A fitted model's guesses for known or invented materials (not calculations):

ML-DFT (r2SCAN) predicts that Lu₆CrGe₅RuO₂₃ [P4₂nm] has a single-crystal elastic constant C66 of 110.9 GPa.

ML-DFT (r2SCAN) predicts that CrCo2Al2 [Im-3m] has a mean-field critical temperature of 760 K.

ML-DFT (r2SCAN) predicts that NaBa₂Tl₃S₅ [C2/m] has a density-of-states mass of conduction electrons of 0.88 mₑ.

ML-hybrid DFT (HSE06) predicts that N on O's site in Li5TaO5 [C2/m] (remark: further charges may be stable) has a (+/0) level's depth below the conduction band minimum of 4.04 eV.

ML-HSE06 with spin–orbit coupling predicts that In0.4375Al0.5625As/GaP on AlAs0.5P0.5(001) has an estimated energy gap of GaP of 1.84 eV.

ML-r2SCAN shifted to the HSE06 gap gives Na₂B₂S₇ [P3] an ideal solar cell efficiency η (thickness L = 0.5 μm, direct absorption) of 0.7 %.

ML-DFT (r2SCAN) predicts that Zr₂AlIn₃Ni₂ [P3m1] has an imaginary part of the interband dielectric function at 0.75 eV of 30.4.

ML-r2SCAN+rVV10 gives ScTi2TeWAu [P3m1] an electronic density of states N(E_F) with SO coupling of 0.611 per eV per atom.